Approximate values from a learned model for real and hypothetical materials (not simulated directly)

Task: estimate the ML-DFT (r2SCAN) result for Bi2MoSe6 (Pca21, orthorhombic).
Answer: electronic part of the relative permittivity at the r²SCAN level 15

Task: estimate the ML-hybrid DFT (HSE06) result for Ag3RhF6 (C2/m, monoclinic).
Answer: optical dielectric constant 3.1

Task: estimate the ML-hybrid DFT (HSE06) result for KCeGeTe4 (P21).
Answer: optical dielectric constant 6.6

Task: estimate the ML-r2SCAN+U result for NaLi7Co8O16 (P21, monoclinic).
Answer: optical dielectric constant 5.3

Q: What does ML-r2SCANh give for Sn2SiO6 (P42/mnm, tetragonal)?
A: The optical dielectric constant is 3.7.

Q: What does ML-DFT (r2SCAN) give for PbGe3O4 (P-62c, hexagonal)?
A: The electronic part of the relative permittivity at the r²SCAN level is 5.9.

Q: What does ML-r2SCAN and HSE06 give for Mn(BF4)2 (P-4n2)?
A: The optical dielectric constant is 1.9.

Q: What does ML-hybrid DFT (HSE06) give for CuP4 (P21/c)?
A: The optical dielectric constant is 11.

Task: estimate the ML-hybrid DFT (HSE06) result for Na2Nb4O11 (Cc).
Answer: optical dielectric constant 4.7

Q: What does ML-hybrid DFT (HSE06) give for LiCa2IBr2ClF (P-1, triclinic)?
A: The optical dielectric constant is 2.9.

Q: What does ML-DFT (r2SCAN) give for Ag2MgSiS4 (I-4, tetragonal)?
A: The optical dielectric constant is 5.3.

Task: estimate the ML-r2SCAN and HSE06 result for SrLi3InGa2Pb2F18 (P-1, triclinic).
Answer: optical dielectric constant 2.4

Task: estimate the ML-DFT (r2SCAN) result for CaSnN2 (Fdd2, orthorhombic).
Answer: electronic part of the relative permittivity at the r²SCAN level 5.8

Task: estimate the ML-HSEsol result for Li2Sn4SeCl8 (I4/m, tetragonal).
Answer: optical dielectric constant 4.4

Q: What does ML-r2SCAN+U and HSE06 give for murdochite-type Mg6MnO8?
A: The optical dielectric constant is 3.3.

Q: What does ML-DFT (r2SCAN) give for ZrGe2O6 (C2/c, monoclinic)?
A: The electronic part of the relative permittivity at the r²SCAN level is 3.3.

Q: What does ML-r2SCAN and r2SCAN+rVV10 give for Rb2TeI6 (P4/mnc)?
A: The optical dielectric constant is 5.4.

Q: What does ML-hybrid DFT (HSE06) give for HfZr2O6 (Pnma, orthorhombic)?
A: The optical dielectric constant is 4.6.

Task: estimate the ML-HSE06, on the structure from r2SCAN+U result for RaCo2(AsO4)2 (R-3, rhombohedral).
Answer: optical dielectric constant 3.3

Task: estimate the ML-DFT (r2SCAN) result for Cs2PoCl6 (P3, trigonal).
Answer: electronic part of the relative permittivity at the r²SCAN level 3.2

Task: estimate the ML-r2SCAN and r2SCAN+rVV10 result for Dy3MgIn2GaTe4Se6 (I-4, tetragonal).
Answer: optical dielectric constant 8

Task: estimate the ML-HSEsol result for Ge2Se3 (Cmc21).
Answer: optical dielectric constant 8

Task: estimate the ML-hybrid DFT (HSE06) result for ordered CdSe1.5S0.5 (Pm, monoclinic).
Answer: optical dielectric constant 7.7

Task: estimate the ML-hybrid DFT (HSE06) result for Sr3Y4MnO13 (P1, triclinic).
Answer: optical dielectric constant 4.3